| Formula | Functional | Remark | Gate threshold voltage shift [V] |
|---|---|---|---|
| stack with a mixed oxide of lutetium (75%) and tungsten (25%) between amorphous SiO₂ and amorphous HfO₂ | ML-DFT (r2SCAN) | a learned potential made the glass; this method failed a lab check; the HfO2 is largely crystalline | -0.12 |
| stack with a mixed oxide of manganese (75%) and beryllium (25%) between amorphous SiO₂ and amorphous HfO₂ | ML-DFT (r2SCAN) | a learned potential made the glass; this method failed a lab check; the HfO2 is largely crystalline | -0.25 |
| amorphous SiO2/HfO2 with an oxide layer of 50% Ga and 50% Yb | ML-DFT (r2SCAN) | a learned potential made the glass; this method failed a lab check; the HfO2 is largely crystalline | -0.07 |
| amorphous SiO₂/HfO₂ stack with a layer of strontium oxide at a cation areal density of 10.9×10¹⁴ cm⁻² | ML-DFT (r2SCAN) | a learned potential made the glass; this method failed a lab check; the HfO2 is largely crystalline | -1.15 |